{"compound": "Ag2Sn2Sb (silver tin antimonide)", "space_group": "P-3m1, trigonal", "method": "ML-r2SCAN+rVV10", "plasma energy ħω_p [eV]": 6.68}
{"compound": "Ta(110) deposited on BaSO4(001)", "method": "ML-r2SCAN+rVV10 with HSE06 band edges", "n-type Schottky barrier height [eV]": 3.02}
{"compound": "KCo4O5 (potassium cobalt oxide)", "space_group": "Immm, orthorhombic", "method": "ML-DFT (PBEsol)", "estimated E_gap [eV]": 0.00}
{"compound": "Ca", "space_group": "Im-3m, cubic", "system": "isolated Mn solute atom", "method": "ML-DFT (r2SCAN)", "solution enthalpy referenced to the pure solute element [eV]": 0.73}
{"compound": "Ca2Ge2AsP3", "space_group": "C2, monoclinic", "system": "(11-1) face", "method": "ML-DFT (r2SCAN)", "surface formation energy [J/m²]": 0.62}
{"compound": "Ni4Mo14N21", "space_group": "P-6", "method": "ML-DFT (r2SCAN)", "estimated E_gap [eV]": 0.00}
{"compound": "Na2Li2Mg2Sn6La9N9Se16", "space_group": "P-6m2, hexagonal", "method": "ML-r2SCAN+rVV10", "E_form [eV per atom]": -1.43}
{"compound": "Y2NI2F", "space_group": "Ibam, orthorhombic", "method": "ML-optB86b-vdW", "E_form [eV per atom]": -2.31}
{"compound": "monoclinic Ga2O3(100) on a cubic TlBr(110) substrate", "method": "ML-r2SCAN+rVV10 with HSE06 band edges", "valence band lineup (Ga2O3 measured from TlBr) [eV]": -1.88}
{"compound": "Ni3Sb (nickel antimonide)", "space_group": "I-43d, cubic", "system": "(110) face", "method": "an ML model of the study of adsorption in HSE06 (starting from r2SCAN's structures)", "S adsorption energy (HSE06) [eV]": -1.59}
{"compound": "amorphous Si63Fe26W11 oxynitride with 31% N", "method": "ML-DFT (r2SCAN)", "remark": "a learned potential made the glass", "static relative permittivity εr": 7.9}
{"compound": "monolayer PdS2 on WSi2(110)", "method": "ML-r2SCAN+rVV10", "work per unit area to rigidly separate the interface [J/m²]": 1.85}
{"compound": "Ag2HgGeTe3S", "space_group": "Cm, monoclinic", "method": "ML-r2SCAN+rVV10", "effective hole mass [m_e]": 0.49}
{"compound": "monolayer WSe2 on RuO2(110)", "method": "ML-r2SCAN+rVV10 with HSE06 band edges", "remark": "this method failed a lab check", "n-type Schottky barrier height [eV]": 1.63}
{"compound": "orthorhombic Ni2Si(101)/monoclinic ScNbO4(010) interface, lattice match 2", "method": "ML-r2SCAN+rVV10 with HSE06 band edges", "remark": "this method failed a lab check", "n-type Schottky barrier height [eV]": 1.05}
{"compound": "SiGe(110) with a GdB6 overlayer", "method": "ML-DFT (r2SCAN)", "interface energy per unit area [J/m²]": 1.28}
{"compound": "amorphous Pr2O3 on monolayer MoSe2", "method": "ML-r2SCAN with hybrid band edges", "remark": "a learned potential made the glass; this method failed a lab check; 4f levels left out", "ΔEc (Pr2O3 relative to MoSe2) [eV]": 3.12}
{"compound": "Mn4GeSi7", "space_group": "I212121", "system": "(312) surface", "method": "ML-DFT (r2SCAN)", "adsorption energy E_ads of O at the r2SCAN level [eV]": -0.90}
{"compound": "K2Pb(OH)6", "space_group": "R-3", "method": "ML-r2SCAN+rVV10, quasi-harmonic to first order", "average linear CTE at room temperature (r2SCAN) [10⁻⁶/K]": 27.4}
{"compound": "cubic HfMo2(111)/cubic C(111) interface", "method": "ML-r2SCAN+rVV10 with HSE06 band edges", "remark": "this method failed a lab check", "n-type Schottky barrier height [eV]": 4.15}
{"compound": "Ce(111) deposited on Si-terminated CoSi(111)", "method": "ML-r2SCAN+rVV10", "remark": "this method failed a lab check", "reversible work per unit area to separate the interface into two free surfaces [J/m²]": 3.68}
{"compound": "K5(O2)Br3", "space_group": "P4/mbm, tetragonal", "method": "ML-r2SCAN+rVV10", "effective hole mass [m_e]": 6.6}
{"compound": "BaDyAgTe3 (barium dysprosium silver telluride)", "space_group": "Cmcm, orthorhombic", "system": "(100) face, from the bulk band edges", "method": "ML-hybrid DFT (HSE06)", "remark": "4f levels left out", "ionization potential [eV]": 4.66}
{"compound": "ScFe2SiC", "space_group": "Pmmm, orthorhombic", "system": "V_Fe^× center, under iron-rich conditions", "method": "ML-DFT (r2SCAN)", "ΔEf [eV]": 1.71}